Output of a DFT surrogate for possibly hypothetical materials (not first-principles results).

| Crystal | Method | Specific interfacial energy [J/m^2] |
|---|---|---|
| Ru2Si/InAlP2(110) Schottky junction | ML-r²SCAN | 0.7 |
| CuAl on AlGaN2(10-10) | ML-r²SCAN | 1.0 |
| LaZn5/BeTe(110) Schottky junction | ML-r²SCAN | -0.1 |
| HfNi2Si2/Ge(001) Schottky junction | ML-r²SCAN | 1.2 |
| Mg5Ga2/α-Ga2O3(11-20) Schottky junction | ML-r²SCAN | -2.9 |
| HfGe2/InAlAs2(110) Schottky junction | ML-r²SCAN | 0.6 |
| NbCrN/SiGe(001) Schottky junction | ML-r²SCAN | 0.7 |
| Co2Si on GaSb(001) | ML-r²SCAN | 1.5 |
| α-FeSi2 on CdSe(10-10) | ML-r²SCAN | 1.8 |
| WRh3/Si(111) Schottky junction | ML-r²SCAN | -1.1 |
| Sr/diamond(111) Schottky junction | ML-r²SCAN | 3.2 |
| Nb3Sn/c-BN(110) Schottky junction | ML-r²SCAN | 3.4 |
| Ag3In/GaN(0001) Schottky junction | ML-r²SCAN | 1.3 |
| TiNi3/CdZnTe2(110) Schottky junction | ML-r²SCAN | 1.3 |
| TiIr/4H-SiC(0001) Schottky junction | ML-r²SCAN | 1.4 |
| Rh on AlSb(110) | ML-r²SCAN | -1.3 |
| Ti2N/Si(001) Schottky junction | ML-r²SCAN | 1.3 |
| RuB2/Si(001) Schottky junction, with segregated Ga | ML-r²SCAN | 1.2 |
| VRh3 on InP(110) | ML-r²SCAN | 0.1 |
| Ni3B/InAs(001) Schottky junction | ML-r²SCAN | 1.1 |
| TaRu/ZnTe(110) Schottky junction | ML-r²SCAN | 0.8 |
| PdSi on ZnTe(001) | ML-r²SCAN | 0.8 |
| VPt3 on diamond(001) | ML-r²SCAN | 4.1 |
| CuAl/InAlAs2(110) Schottky junction | ML-r²SCAN | 1.0 |